## In0.5625Ga0.4375As/In0.5Ga0.5As0.1875P0.8125 on In0.5Al0.5As(001)
ML-HSE06 with spin–orbit coupling results
remark: this method failed a lab check
electron barrier from the first layer into the second: 0.45 eV

## Ga0.1875Al0.8125P/In0.5625Al0.375Ga0.0625P interface, coherently strained to (001)-oriented ZnSe
ML-HSE06 with spin–orbit coupling results
remark: this method failed a lab check
electron barrier from the first layer into the second: 0.45 eV

## In0.6875Ga0.3125As0.5625P0.4375/InSb0.5As0.5 interface, coherently strained to (001)-oriented AlAs0.5Sb0.5
ML-HSE06 with spin–orbit coupling results
remark: this method failed a lab check
electron barrier from the first layer into the second: 0.03 eV

## In0.5625Ga0.4375P/Al0.5Ga0.5As0.75P0.25 on InP(001)
ML-HSE06 with spin–orbit coupling results
remark: this method failed a lab check
electron barrier from the first layer into the second: 0.16 eV

## GaSb0.8125As0.1875/AlAs interface, coherently strained to (001)-oriented GaAs
ML-HSE06 with spin–orbit coupling results
remark: this method failed a lab check
electron barrier from the first layer into the second: -0.12 eV

## In0.25Ga0.75P0.9375Sb0.0625/Al0.6875Ga0.3125As0.25P0.75 interface, coherently strained to (001)-oriented GaAs
ML-HSE06 with spin–orbit coupling results
remark: this method failed a lab check
electron barrier from the first layer into the second: -0.32 eV

## Si0.96875Ge0.03125/Si0.65625Ge0.34375 on Si0.125Ge0.875(001)
ML-HSE06 with spin–orbit coupling results
remark: this method failed a lab check
electron barrier from the first layer into the second: 0.26 eV

## Ga0.25In0.75As/Zn0.4375Cd0.1875Mg0.375S0.375Se0.625 interface, coherently strained to (001)-oriented Zn0.625Cd0.375Se
ML-HSE06 with spin–orbit coupling results
remark: this method failed a lab check
electron barrier from the first layer into the second: 0.75 eV

## Ge0.59375Si0.40625/GaP interface, coherently strained to (110)-oriented AlP
ML-HSE06 with spin–orbit coupling results
remark: this method failed a lab check
electron barrier from the first layer into the second: 0.44 eV

## GaP0.25As0.75/Al0.375In0.625P interface, coherently strained to (110)-oriented Ge
ML-HSE06 with spin–orbit coupling results
remark: this method failed a lab check
electron barrier from the first layer into the second: 0.08 eV

## Sn0.125Ge0.875/Ge0.53125Si0.46875 interface, coherently strained to (001)-oriented Si0.25Ge0.75
ML-HSE06 with spin–orbit coupling results
remark: this method failed a lab check
electron barrier from the first layer into the second: -0.16 eV

## GaSb0.5As0.5/InAs interface, coherently strained to (110)-oriented InP
ML-HSE06 with spin–orbit coupling results
remark: this method failed a lab check
electron barrier from the first layer into the second: -0.54 eV

## Ga0.75In0.25As/InP interface, coherently strained to (110)-oriented In0.49Ga0.51As
ML-HSE06 with spin–orbit coupling results
remark: this method failed a lab check
electron barrier from the first layer into the second: 0.34 eV

## In0.1875Al0.8125Sb/ZnTe on InAs(001)
ML-HSE06 with spin–orbit coupling results
remark: this method failed a lab check
electron barrier from the first layer into the second: 0.12 eV

## Al0.4375In0.5625Sb/In0.25Al0.5Ga0.25As0.9375Sb0.0625 interface, coherently strained to (110)-oriented InAs
ML-HSE06 with spin–orbit coupling results
remark: this method failed a lab check
electron barrier from the first layer into the second: -0.69 eV

## CdS0.375Se0.5625Te0.0625/Ga0.4375In0.5625As interface, coherently strained to (110)-oriented InAs
ML-HSE06 with spin–orbit coupling results
remark: this method failed a lab check
electron barrier from the first layer into the second: -0.36 eV